Formula & Space group & Case & Theory & Remark & Result \\
\hline
La5YAg6 & Cmmm & - & ML-DFT (PBEsol) & - & ρ(300 K) 43.5 μΩ·cm \\
ZrHfTeBr12 (20-21) & P63mc, #186 & - & ML-r²SCAN+rVV10 & - & surface formation energy 0.15 J/m2 \\
andalusite-structured Al2SiO5(101) covered by Cu(111) & - & - & ML-r²SCAN+rVV10 with HSE06 band edges & - & n-type Schottky barrier 2.87 eV \\
stack of two ZrGeTe4 monolayers & - & - & ML-r²SCAN+rVV10 & this method failed a lab check & interlayer separation energy 0.347 J/m2 \\
Al2Cu2O5 & R-3c, #167 & neutral Al vacancy, under aluminum-rich conditions & ML-r2SCAN meta-GGA & - & formation enthalpy 10.19 eV \\
a-SiO2/(Li,Y)O_x/a-HfO2 (Li:Y = 50:50 in the interlayer) & - & - & ML-r2SCAN meta-GGA & a learned potential made the glass; this method failed a lab check; the HfO2 is largely crystalline & V_th shift -0.668 V \\
Rb2AgBr & P4/n & - & ML-r²SCAN+rVV10 & - & electron effective mass m* 0.58 mₑ \\
CoFeMg2Hf4 & P-1, #2 & - & ML-r2SCAN meta-GGA & - & shear modulus μ 42.8 GPa \\
K3TbSi3O8(OH)2 & Pnma & - & ML-r2SCAN meta-GGA & - & electronic part of the relative permittivity at the r²SCAN level 2.49 \\
Ti2Mg2Ga & I4/mmm & - & ML-DFT (PBEsol) & - & ρ(300 K) 28.1 μΩ·cm \\
AgMg2Sc5 & Pbam, #55 & - & ML-r2SCAN meta-GGA & - & plasma frequency ω_p 2.11 eV \\
amorphous Si0.45Sc0.31Y0.24O0.954N0.514 & - & - & ML-r2SCAN meta-GGA & a learned potential made the glass & ΔE_f -2.67 eV/atom \\
W & Im-3m & dilute Nb solute & ML-r2SCAN meta-GGA & - & solution energy referenced to the solute's elemental chemical potential -0.31 eV \\
hexagonal Pt2Ge(10-11)/cubic C(111) interface & - & - & ML-r²SCAN+rVV10 & this method failed a lab check & work of interfacial separation 4.25 J/m2 \\
Bi2Si2O7 & C2/m, #12 & Pb atom occupying a Bi lattice site, under the most favorable growth conditions for the defect & ML-r²SCAN with HSE06 band edges & further charges may be stable & energy of defect formation with the Fermi level at the gap centre -0.15 eV \\
Pt3V on amorphous Al2O3 & - & - & ML-r2SCAN meta-GGA & a learned potential made the glass & work of adhesion W_ad for rigid separation 1.60 J/m2 \\